Estimated by a model fitted to DFT

Compound; Space group; System; Theory; Result
zinc-blende GaAs; F-43m; F_i defect as a nearest neighbour of substitutional Zr on the Ga site; ML-estimated HSE06; defect-pair binding energy for Zr_Ga(+1) + F_i(-1) → Zr_Ga–F_i(0) 0.68 eV
wurtzite AlN; -; Br on N's site next to Hf on Al's site; estimated HSE06; fixed-charge binding energy (q = +1) 0.73 eV
α-Al2O3; R-3c; Y_Al substitutional defect in the first coordination shell of the Be_Al substitutional defect; surrogate HSE06; defect-pair binding energy for Be_Al(-1) + Y_Al(0) → Be_Al–Y_Al(-1) 0.27 eV
4H-SiC; -; Pd substituting for C next to a Li atom at an interstitial site; surrogate HSE06; complex binding energy for total charge +2 0.2 eV
zinc-blende ZnS; -; Mg on Zn's site next to interstitial Fe; estimated HSE06; binding energy when E_F lies at mid-gap 0.12 eV
HfO2; Pca21; substitutional Sr on the Hf site paired with W occupying one Hf site at nearest-neighbour distance; ML-predicted HSE06; pair binding energy at total charge +2 0.43 eV
2H-WS2; P63/mmc; Al_W-Ta_W complex; estimated HSE06; association energy for Al_W(-3) + Ta_W(-1) → Al_W–Ta_W(-4) -1.59 eV
germanium; -; Zn_Ge-C_i pair; ML-estimated HSE06; charge-neutral pair binding energy 1.55 eV